ML estimates for possibly hypothetical materials (not simulated directly).

Fm-3m BaF2(111) on R-3m CuAlO2(01-12) | ML-r2SCAN+rVV10 with HSE06 band edges | barrier height for holes going from BaF₂ to CuAlO₂: -4.6 eV
tetragonal Cs₂HgO₂(001)/cubic InP(111)B heterostructure | ML-r2SCAN+rVV10 with HSE06 band edges | barrier height for holes going from Cs₂HgO₂ to InP: -1.6 eV
I4/mcm BaTe2(101) on R-3m MgAl2Se4(0001) | ML-r2SCAN+rVV10 with HSE06 band edges | barrier height for holes going from BaTe₂ to MgAl₂Se₄: 1.2 eV
I-42d MgSiAs2(100) on Cmc21 Si2N2O(110) | ML-r2SCAN+rVV10 with HSE06 band edges | barrier height for holes going from MgSiAs₂ to Si₂N₂O: 2.4 eV
cubic LiCl(100)/orthorhombic Ag₂SiO₃(001) heterostructure | ML-r2SCAN+rVV10 with HSE06 band edges | barrier height for holes going from LiCl to Ag₂SiO₃: -1.6 eV
Cmc21 Ge2ON2(010) on Ia-3 In2O3(100) | ML-r2SCAN+rVV10 with HSE06 band edges | barrier height for holes going from Ge₂ON₂ to In₂O₃: 0.3 eV
Pmc21 AlInN2(010) [wurtzite (10-10)] on Fm-3m Mg2Sn(110) | ML-r2SCAN+rVV10 with HSE06 band edges | barrier height for holes going from AlInN₂ to Mg₂Sn: -2.0 eV
tetragonal Sr₂TiO₄(001)/tetragonal Ba₃In₂O₆(001) heterostructure | ML-r2SCAN+rVV10 with HSE06 band edges | barrier height for holes going from Sr₂TiO₄ to Ba₃In₂O₆: -0.1 eV